{"compound": "non-crystalline Si–Ca–Ge–O (22.5 at.% Si, 7.1 at.% Ca, 6.1 at.% Ge and 64.3 at.% O)", "method": "ML-r2SCAN", "remark": "a learned potential made the glass", "static relative permittivity": 6.07}
{"compound": "Al₂O₃/crystalline WZr interface", "method": "ML-r2SCAN", "remark": "a learned potential made the glass; this method failed a lab check", "Φ_m,eff [eV]": 3.77}
{"compound": "bcc chromium metal", "system": "dilute B impurity", "method": "ML-r2SCAN", "heat of solution with respect to the pure elemental solute [eV]": 0.78}
{"compound": "Al₂MgGeP₄", "space_group": "Pmn2₁", "method": "ML-HSE06", "predicted E_g [eV]": 2.25}
{"compound": "Zr7Tl2C6", "space_group": "R-3m", "method": "ML-r2SCAN", "G-modulus [GPa]": 104}
{"compound": "interface of SrxPb1−xHfO3 (x = 0.5) with BiAlxY1−xO3 (x = 0.5), pseudomorphic on YInO3(001)", "method": "an ML model of a dielectric-dependent hybrid with spin–orbit coupling", "remark": "this method failed a lab check", "conduction band offset of the second layer with respect to the first layer [eV]": -0.88}
{"compound": "K(110) coating on X1 oxyorthosilicate-structured La₂SiO₅(100)", "method": "ML-r2SCAN+rVV10 with HSE06 band edges", "Schottky barrier height for electrons [eV]": 1.52}
{"compound": "CrErO3", "space_group": "R-3c", "system": "(10-14) surface", "method": "ML-r2SCAN+U", "remark": "4f levels left out", "E_vac − E_VBM [eV]": 5.41}
{"compound": "In₀.₁₈₇₅Ga₀.₈₁₂₅As₀.₀₆₂₅Sb₀.₉₃₇₅–GaP heterointerface on a (001) Al₀.₇₅Ga₀.₂₅As substrate", "method": "ML-HSE06 with spin–orbit coupling", "remark": "this method failed a lab check", "valence band offset of the first layer with respect to the second layer [eV]": 1.38}
{"compound": "francium niobium bromide (FrNbBr₆)", "space_group": "R3", "system": "(0001) face", "method": "ML-r2SCAN+rVV10", "surface formation energy [J/m2]": 0.15}
{"compound": "titanium nickel aluminum antimonide (Ti₂Ni₂AlSb)", "space_group": "I-42d", "method": "ML-HSE06", "predicted E_g [eV]": 0.77}
{"compound": "Zr₄In₅Zn intermetallic", "space_group": "P4/m", "system": "(211) face", "method": "ML-r2SCAN", "surface formation energy [J/m2]": 1.32}
{"compound": "Ca₃Sr₂Ba₄Te₃O₁₈", "space_group": "Pc", "system": "Ca/Sr site exchange, charge: 0", "method": "ML-r2SCAN", "formation energy of a pair of neighbouring anti-site defects [eV]": 0.46}
{"compound": "Au host with Br solute at T = 850 K", "method": "ML-r2SCAN", "grain boundary segregation free energy [eV]": -0.53}
{"compound": "single-layer InSe contacted by NbC(100)", "method": "ML-r2SCAN+rVV10 with HSE06 band edges", "remark": "this method failed a lab check", "Schottky barrier height for electrons [eV]": -0.02}
{"compound": "Ga₂GeO₅", "space_group": "P6/m", "system": "(21-31) face, from the bulk band edges", "method": "ML-HSE06", "E_vac − E_VBM [eV]": 9.21}
{"compound": "bilayer SiP2S6", "method": "ML-r2SCAN+rVV10", "remark": "this method failed a lab check", "energy per unit area required to separate the layers [J/m2]": 0.259}
{"compound": "Dy6TeO12", "space_group": "R-3", "system": "Dy migration by the vacancy mechanism, charge: 3, path: the easiest", "method": "ML-r2SCAN on a learned potential's paths", "E_m [eV]": 2.84}
{"compound": "silver zinc gallium sulfide (AgZn₂GaS₄)", "space_group": "I-42m", "system": "Zn-on-Ag antisite", "method": "ML-HSE06", "remark": "further charges may be stable", "(+/0) thermodynamic transition level above the valence band edge [eV]": 2.70}
{"compound": "Y₇Mn₂₁Si₆Bi₂Pt₂Au₆", "space_group": "Imm2", "method": "ML-r2SCAN", "G-modulus [GPa]": 52}
{"compound": "strontium zinc iodide (SrZnI₄)", "space_group": "Pnma", "system": "(101) face", "method": "ML-r2SCAN+rVV10", "E_vac − E_VBM [eV]": 6.47}
{"compound": "Ba₂La₂Si₃P₉Pt₆", "space_group": "Pmm2", "method": "ML-OFR2", "predicted E_g [eV]": 0.00}
{"compound": "SiO₂/CdRe interface", "method": "ML-r2SCAN", "remark": "a learned potential made the glass", "unrelaxed W_sep [J/m2]": 0.24}
{"compound": "Imm2 Cu2SnTe3(010) on F-43m AlP(110), fit 3", "method": "ML-r2SCAN+rVV10", "remark": "this method failed a lab check", "work per unit area to separate the interface into two free surfaces [J/m2]": 0.70}
{"compound": "Hf3NbC4", "space_group": "R-3m", "system": "(01-12) surface", "method": "ML-r2SCAN", "E_vac − E_F [eV]": 3.30}
{"compound": "scandium nitride (Sc₃N₂)", "space_group": "P-3m1", "method": "ML-r2SCAN", "intrinsic resistivity at 300 K [μΩ-cm]": 20.1}
{"compound": "Ca₃MgAu₂ intermetallic", "space_group": "Immm", "method": "ML-r2SCAN", "unscreened plasma frequency [eV]": 4.16}
{"compound": "Mn₈Rh₉Au₅Al₄ intermetallic", "space_group": "P4/mmm", "method": "ML-r2SCAN", "G-modulus [GPa]": 68}
{"compound": "Ra₃LaB₃O₉", "space_group": "R-3", "method": "ML-r2SCAN+D4", "G-modulus [GPa]": 28.2}
{"compound": "non-crystalline GaTeSeS (atomic ratio Ga:Te:Se:S = 15:14:61:10)", "method": "ML-r2SCAN+rVV10", "remark": "a learned potential made the glass", "Young's modulus of elasticity [GPa]": 18.6}
{"compound": "interface between ZrRuSi and AlN(10-10)", "method": "ML-r2SCAN with HSE06 band edges", "remark": "this method failed a lab check", "Schottky barrier height for electrons [eV]": 2.67}
{"compound": "Al₀.₃₇₅Ga₀.₆₂₅As₀.₆₂₅P₀.₃₇₅–AlₓGa₁₋ₓAs (x = 0.5) heterointerface on a (001) Ge substrate", "method": "ML-HSE06 with spin–orbit coupling", "remark": "this method failed a lab check", "conduction band offset of the second layer with respect to the first layer [eV]": 0.15}